formula & theory & result \\
\hline
film of Nb$_{2}$O$_{5}$(111) on VS$_{4}$(010) & ML-r2SCAN+rVV10 with HSE06 band edges & valence band offset (Nb$_{2}$O$_{5}$ relative to VS$_{4}$) -2.59 eV \\
film of SrCaGe(001) on Ba$_{2}$CaWO$_{6}$(001) & ML-r2SCAN+rVV10 with HSE06 band edges & valence band offset (SrCaGe relative to Ba$_{2}$CaWO$_{6}$) 3.96 eV \\
film of ScAlN$_{2}$(100) [wurtzite (11-20)] on Cu$_{3}$AsS$_{4}$(110) & ML-r2SCAN+rVV10 with HSE06 band edges & valence band offset (ScAlN$_{2}$ relative to Cu$_{3}$AsS$_{4}$) -0.71 eV \\
film of ZrSe$_{3}$(101) on orthorhombic SrZrO$_{3}$(001) & ML-r2SCAN+rVV10 with HSE06 band edges & valence band offset (ZrSe$_{3}$ relative to SrZrO$_{3}$) 2.67 eV \\